Properties predicted by machine learning for possibly hypothetical materials (not calculations)

Rb2UBr6 in P-31c / ML-r2SCAN+rVV10 / estimated band gap 1.10 eV